formula & method & energy per unit area to separate the interface into unrelaxed slabs [J/m^2] \\
\hline
single-layer bismuth telluride/tungsten disilicide (110) interface & ML-r²SCAN+rVV10 & 1.29 \\
single-layer palladium disulfide/magnesium(0001) interface & ML-r²SCAN+rVV10 & 2.98 \\
single-layer gallium selenide/arsenic(0001) interface & ML-r²SCAN+rVV10 & 0.24 \\
single-layer α-In₂Se₃ (octahedral indium down)/nickel(111) interface & ML-r²SCAN+rVV10 & 1.91 \\
monolayer Bi2Te3 on Sc(10-10) & ML-r²SCAN+rVV10 & 4.61 \\
single-layer gallium selenide/arsenic(011̄2) interface & ML-r²SCAN+rVV10 & 0.30 \\
single-layer tungsten disulfide/titanium nitride (110) interface & ML-r²SCAN+rVV10 & 1.10 \\
single-layer gallium selenide/Td-MoTe₂ interface & ML-r²SCAN+rVV10 & 0.23 \\